Estimates, from a fitted model

Each compound, then its ML-estimated Debye temperature [K]
AuGeV 260
LaGePd 235
Dy₃Tl₅ 149
LaCoSb₂ 277
Mn₂SnCu 288
KTiCuTe₃ 169
Ba18H2NO2Cl2F5 152
Zr₂Ni₀.₆₄Fe₀.₃₆ 228
Si2P2S 415
KAu(MoO4)2 240
Ga2SiO5 603
Pt₄Pd₇In₆ 226
TbHfAs₂Se₂ 273
As₄.₃₅P₀.₆₅Sn₃ 235
KCaBi 189
GaAlNiO₄ 629
Gd2N3 (I-43d) 371
CaMg₂Sb 309
La₀.₉Er₀.₁Ga₂Ir₃ 329
Li₀.₈₈Nb₃O₀.₂₄N₃.₇₆ 528
TlZn2S2 198
Ca₃NiN₂O 457
La₆MgBi₁₅ 148
In₂.₄₂Bi₂₃.₅₈Se₃₈ 170
LaCo4Si2Rh 385
Fe2.508Mo0.132GeTe2 225
Fe₀.₂₁Co₀.₇₉As₂ 450
cubic ZrSiAl (F4̄3m, cubic) 487
HfPt₂ 243
K₃NaCr₁.₈Mn₀.₂O₈ 309
CdCuSc₄ 309
Cu₃NaO₁₂Rh₄ 482